Estimates for ideal, clean interfaces

F4̄3m GaSb (111)A with a Pm3̄m MgPd (110) overlayer was studied in ML-estimated r2SCAN+rVV10 (remark: this method failed a lab check: work of separation), where its separation work equals 1.37 J m⁻².
Pm3̄m TmAu (110) with a Pnma HfSi (210) overlayer was studied in ML-estimated r2SCAN+rVV10, where its separation work equals 2.44 J m⁻².
Within ML-estimated r2SCAN+rVV10, Fm3̄m Na₂Te (111) with a Fm3̄m Co (110) overlayer (remark: this method failed a lab check: work of separation) is found to have a separation work of 0.87 J m⁻².
Within ML-estimated r2SCAN+rVV10, K-terminated cubic perovskite-structured KMgF₃ (001) covered by Ta (110) (remark: this method failed a lab check: a work of adhesion's change between two substrates) is found to have an ideal work of separation (W_sep) of 0.44 J m⁻².
Within ML-estimated r2SCAN+rVV10, Fm-3m Ni(111) on P4/mmm FePt(001) is found to have a separation work of 4.59 J m⁻².
P4̄m2 AlGaAs₂ (112) [zincblende (110)] with a P4/mmm FePd (001) overlayer was studied in ML-estimated r2SCAN+rVV10 (remark: this method failed a lab check: work of separation), where its separation work equals 2.22 J m⁻².
Within ML-estimated r2SCAN+rVV10, P1̄ Ca₂V₂O₇ (100) with a Pbcn W₂C (111) overlayer (remark: this method failed a lab check: work of separation) is found to have a separation work of 2.24 J m⁻².
Fm3̄m AgCl (110) with an Im3̄m Nb (110) overlayer was studied in ML-estimated r2SCAN+rVV10 (remark: this method failed a lab check: work of separation), where its separation work equals 2.63 J m⁻².
Pnma SrSnO₃ (001) with a Cc Cu₂GeSe₃ (010) overlayer was studied in ML-estimated r2SCAN+rVV10, where its separation work equals 1.22 J m⁻².
P2₁/c MoO₂ (010) with a Fm3̄m Ca (110) overlayer was studied in ML-estimated r2SCAN+rVV10, where its separation work equals 2.57 J m⁻².
Within ML-estimated r2SCAN+rVV10, Pbam Ca₂SnO₄ (010) with a Pnma PtSi (011) overlayer (remark: this method failed a lab check: work of separation) is found to have a separation work of 2.14 J m⁻².
P4₂/mnm ZnSb₂O₆ (100) with a R3̄m HgIn (011̄2) overlayer was studied in ML-estimated r2SCAN+rVV10 (remark: this method failed a lab check: work of separation), where its separation work equals 1.22 J m⁻².
Within ML-estimated r2SCAN+rVV10, I4/mmm Na₄OI₂ (001) with a Fm3̄m NiSi₂ (111) overlayer (remark: this method failed a lab check: work of separation) is found to have a separation work of 0.33 J m⁻².
Within ML-estimated r2SCAN+rVV10, Fm-3m LaMg3(100) on P4/nmm WO3(001) (remark: this method failed a lab check: work of separation) is found to have a separation work of 3.32 J m⁻².
NiAl(110) on ZnO(11−20) (wurtzite structure) was studied in ML-estimated r2SCAN+rVV10 (remark: this method failed a lab check: a work of adhesion's change between two substrates), where its ideal work of separation (W_sep) equals 1.52 J m⁻².
Within ML-estimated r2SCAN+rVV10, I4/mmm SrO₂ (001) with an I4₁/amd ScVO₄ (100) overlayer is found to have a separation work of 0.44 J m⁻².
P21/c Pd7Se2(100) on Pm-3m Fe4N(111) was studied in ML-estimated r2SCAN+rVV10, where its separation work equals 3.46 J m⁻².
Within ML-estimated r2SCAN+rVV10, I4/mmm TiGa₃ (112) with a Pm3̄m FeCo (110) overlayer is found to have a separation work of 3.83 J m⁻².
P4/nmm BiOBr (001) with an Im3̄m Cs (100) overlayer was studied in ML-estimated r2SCAN+rVV10 (remark: this method failed a lab check: work of separation), where its separation work equals 0.71 J m⁻².
Within ML-estimated r2SCAN+rVV10, P63mc BeO(0001)A on C2/c CaGa4O7(100) is found to have a separation work of 2.3 J m⁻².
Within ML-estimated r2SCAN+rVV10, P4/mmm MnGa(001) on Pnma PtSi(011) is found to have a separation work of 3.1 J m⁻².
Within ML-estimated r2SCAN+rVV10, Mn5Si3-structured Ti₅Si₃ (101̄0) covered by Ru (0001) (remark: this method has passed no lab check, and failed one on pairs that react) is found to have an ideal work of separation (W_sep) of 5.51 J m⁻².
Within ML-estimated r2SCAN+rVV10, Fm3̄m TaN (100) with a P2₁3 PdGa (100) overlayer is found to have a separation work of 2.06 J m⁻².
P6̄m2 WN (0001) with a P6̄m2 NbN (101̄0) overlayer was studied in ML-estimated r2SCAN+rVV10, where its separation work equals 4.01 J m⁻².
I4̄2m Zr₃GeO₈ (001) with a Fm3̄m NbC (100) overlayer was studied in ML-estimated r2SCAN+rVV10 (remark: this method failed a lab check: work of separation), where its separation work equals 1.48 J m⁻².
Within ML-estimated r2SCAN+rVV10, R3̄m Bi₃Se₄ (0001) with a P6/mmm YSi₂ (101̄1) overlayer is found to have a separation work of 0.78 J m⁻².
Within ML-estimated r2SCAN+rVV10, R3m Sb₂TeSe₂ (0001) with a R3̄m Sr₂NBr (0001) overlayer is found to have a separation work of 0.21 J m⁻².
thortveitite-structured Y₂Si₂O₇ (111) covered by Ca (111) was studied in ML-estimated r2SCAN+rVV10 (remark: this method failed a lab check: a work of adhesion's change between two substrates), where its ideal work of separation (W_sep) equals 1.38 J m⁻².
F4̄3m BAs (100) with a Fm3̄m GdSb (100) overlayer was studied in ML-estimated r2SCAN+rVV10 (remark: this method failed a lab check: work of separation), where its separation work equals 1.4 J m⁻².
Within ML-estimated r2SCAN+rVV10, Pa3̄ CuS₂ (100) with a Pm3̄m Pd₃Sn (110) overlayer is found to have a separation work of 1.74 J m⁻².
P6₃/mmc Ti₂GaC (0001) with a Fd3̄m Pd₁₃Te₃ (111) overlayer was studied in ML-estimated r2SCAN+rVV10, where its separation work equals 4.23 J m⁻².
Pm-3m NiAl(110) on Immm Rb2PtS2(001) was studied in ML-estimated r2SCAN+rVV10 (remark: this method failed a lab check: work of separation), where its separation work equals 0.47 J m⁻².